Estimates from a network trained on simulations for real and hypothetical materials (not first-principles results).

ML-r2SCAN+rVV10 with HSE06 band edges run on cubic CdS(110) deposited on cubic BaO(100) finished: valence band offset Ev(film) − Ev(substrate) = -0.19 eV
ML-r2SCAN+rVV10 run on Rb2Na2ZrS4 (C222) finished: E_form = -1.59 eV/atom
ML-r2SCAN run on Li4Mg12Al3Zn4GaAs16 (P2_1) finished: shear modulus = 35.3 GPa
ML-r2SCAN+rVV10 run on orthorhombic Ru5Si3(010) on top of cubic BaO(100), fit 2 (remark: this method failed a lab check) finished: W_sep = 1.31 J/m2
ML-r2SCAN run on Ti2Ta4C3S3 (Pmmm) finished: shear modulus = 123 GPa
ML-r2SCAN+rVV10 run on carbon (P6_3/mmc), dilute Pt dopant finished: solution energy relative to the elemental solute = 5.94 eV
ML-r2SCAN run on ZrSn2 intermetallic (I4_1/amd), neutral Sn vacancy (V_{Sn}), Sn-rich chemical potentials finished: ΔEf = 1.09 eV
ML-r2SCAN+rVV10 run on Sr5As2SSe (Cmc2_1) finished: me* = 0.31 mₑ
ML-r2SCAN+rVV10 run on Cs2PdPo2 (Immm) finished: me* = 0.50 mₑ
ML-HSE06 run on Ge3S4Br2 (C2/c) finished: high-frequency dielectric constant = 4.42
ML-r2SCAN+rVV10 run on C28H28F2Co2N4O10 (P-1) finished: E_form = -0.41 eV/atom
ML-r2SCAN, quasi-harmonic to first order run on platinum boride Pt4B (P-3m1) finished: average linear CTE at room temperature (r2SCAN) = 9.5 10⁻⁶/K
ML-r2SCAN with HSE06's shift run on amorphous Si0.41Al0.32Y0.27OxNy (N/(N+O) = 0.5) (remark: a learned potential made the glass; this method failed a lab check) finished: estimated optical band gap Eg from the Tauc plot = 4.46 eV
ML-HSE06 run on La4ScGaAl2O12 (R-3) finished: estimated bandgap energy = 5.87 eV
ML-r2SCAN run on Y3Co intermetallic (Cmcm) finished: E_form = -0.01 eV/atom
ML-r2SCAN+rVV10 run on potassium scandium bromide K3ScBr6 (P2_1/c) finished: shear modulus = 7.8 GPa